Neither calculated nor measured, every value below is a machine-learned model's estimate of what the named method would find. Some random noise has been added.

Modelling Na at an interstitial site at the interface of SiGe(110) with an overlayer of V5Si3 (remark: an idealized interface) with surrogate r2SCAN, one finds that the interface segregation energy (referenced to the dopant inside the semiconductor, negative if the best interface site attracts it) is about -1.6 eV.
Result for the IrGe (MnP type)/Ge(110) heterointerface hosting the Si_Ge substitutional defect (remark: an idealized interface), surrogate r2SCAN level, segregation energy (energy change on moving the dopant from inside the semiconductor to its most stable interface site): -0.7 eV.
Q: What is the surrogate HSE06 association energy (energy released on pairing, with all species neutral) for the H_i defect next to the Zr-on-Cu substitution in cuprite Cu2O? A: 1.96 eV.
For the film-substrate work of separation (including relaxation, with the impurity remaining on the surface where it is more stable) of a layer of Cu(001) on a substrate of rock salt-type TiC(110) with 2.5 Cl atoms per square nanometre sandwiched between them (remark: this method has passed no lab check, and failed one on pairs that react), surrogate r2SCAN+rVV10 yields 2.61 J/m².
Within surrogate HSE06, the binding energy for a complex of interstitial S and Br at a site normally held by Ge at nearest-neighbour separation in Ge (remark: all defects neutral) comes to 2.27 eV.
In the case of a complex of the Zr_B substitutional defect and one Ca atom in place of a host B atom at nearest-neighbour separation in BN (F-43m) (remark: all defects neutral), the defect-pair binding energy from surrogate HSE06 is 3.9 eV.
The surrogate r2SCAN interfacial segregation energy (energy at the preferred interface site, taking the semiconductor interior as zero) for P occupying one Ge site at the interface between Er3Si5 (AlB2 type with ordered vacancies) and Ge(001) (remark: an idealized interface) is -2.01 eV.
If you need the pairwise binding energy for the Nb adatom adjacent to Mg occupying one W site in monolayer WS2 (remark: all defects neutral), surrogate HSE06 gives about 2.9 eV.
The short answer is that the surrogate r2SCAN film-substrate work of separation (including relaxation, with the impurity remaining on the surface where it is more stable) for CaF2(111) (fluorite structure) coated with Ru(0001), with 11.2 atoms of Cl per square nanometre at the boundary (remark: not checked against measurements) is 0.1 J/m².
Q: What is the surrogate HSE06 neutral complex binding energy for the 1NN complex of Zn occupying one Ge site with one Se atom in place of a host Si atom in SiGe, ordered as zinc blende (the real alloy is random)? A: 2.2 eV.
Entry for ZrGe2 on Ge(110) with a substitutional B atom at the interface (remark: an idealized interface): surrogate r2SCAN segregation energy per dopant atom = -0.1 eV.
